Estimated by a model fitted to DFT

ML-HSE06 run on 4H-SiC, N on Si's site next to P on Si's site (remark: shallow levels aren't counted) finished: transition level above valence band (+2/+1) = 1.31 eV